Estimated by a model fitted to DFT

crystal  symmetry  system  functional  result
alpha-Al2O3  R-3c  S on O's site next to S on O's site  ML-predicted HSE06  binding energy E_b (S_O[+] + S_O[+] → (S_O–S_O)[2+], positive if bound) 1.63 eV
InGaZnO₄  P2/m, monoclinic  substitutional Hf on the In site paired with substitutional Re on the Ga site, ordered alloy phase  ML-estimated HSE06  binding energy E_b (Hf_In[+] + Re_Ga[3+] → (Hf_In–Re_Ga)[4+], positive if bound) -0.68 eV
cubic GaSb  -  substitutional Ca on the Ga site paired with substitutional P on the Ga site  ML-estimated HSE06  binding energy E_b (Ca_Ga[-] + P_Ga[0] → (Ca_Ga–P_Ga)[-], positive if bound) 0.29 eV
zinc-blende InP  F4̄3m, cubic  substitutional Re on the In site paired with a vacancy on the In sublattice  ML-HSE06  binding energy E_b (Re_In[+] + V_In[-] → (Re_In–V_In)[0], positive if bound) 1.23 eV
wurtzite BeO  P63mc  Ge on Be's site next to Mo on Be's site  estimated HSE06  binding energy E_b (neutral defects, positive if bound) 0.89 eV
4H-SiC  -  substitutional Cl on the C site paired with vanadium at an interstitial site  estimated HSE06  binding energy E_b (neutral defects, positive if bound) 1.83 eV
beta-Ga₂O₃  C2/m, monoclinic  substitutional Li on the Ga site paired with an O self-interstitial  estimated HSE06  binding energy E_b (neutral defects, positive if bound) 2.1 eV
wurtzite GaN  P63mc  Be on Ga's site next to Na on Ga's site  surrogate HSE06  binding energy E_b (Be_Ga[-] + Na_Ga[2-] → (Be_Ga–Na_Ga)[3-], positive if bound) -0.79 eV
c-Si  -  Ag substitutional paired with Cr at an interstitial site  surrogate HSE06  binding energy E_b (Ag_Si[2-] + Crᵢ[+] → (Ag_Si–Crᵢ)[-], positive if bound) 1.64 eV
monoclinic HfO2  P21/c  Nb on Hf's site next to interstitial F  surrogate HSE06  binding energy E_b (neutral defects, positive if bound) 2.83 eV
HfZrO₄  Pc, monoclinic  substitutional La on the Hf site paired with Na at an interstitial site, ordered alloy phase  ML-estimated HSE06  binding energy E_b (La_Hf[-] + Naᵢ[-] + e⁻ → (La_Hf–Naᵢ)[3-], positive if bound) 0.34 eV
bixbyite Sc₂O₃  -  substitutional Ni on the Sc site paired with Cu at an interstitial site  ML-HSE06  binding energy E_b (Ni_Sc[2-] + Cuᵢ[-] → (Ni_Sc–Cuᵢ)[3-], positive if bound) 0.99 eV
beta-Si₃N₄  -  substitutional O on the N site paired with C at an interstitial site  surrogate HSE06  binding energy E_b (neutral defects, positive if bound) 2.88 eV
zircon-type ZrSiO₄  -  substitutional Cu on the Zr site paired with a vacancy on the Zr sublattice  ML-predicted HSE06  binding energy E_b (Cu_Zr[2-] + V_Zr[4-] → (Cu_Zr–V_Zr)[6-], positive if bound) -1.42 eV
diamond-cubic Ge  Fd3̄m, cubic  P substitutional paired with Li at an interstitial site  ML-estimated HSE06  binding energy E_b (P_Ge[+] + Liᵢ[+] + 2 e⁻ → (P_Ge–Liᵢ)[0], positive if bound) 0.02 eV
zinc-blende BN  -  substitutional Li on the B site paired with H at an interstitial site  ML-HSE06  binding energy E_b (Li_B[2-] + Hᵢ[+] → (Li_B–Hᵢ)[-], positive if bound) 3.66 eV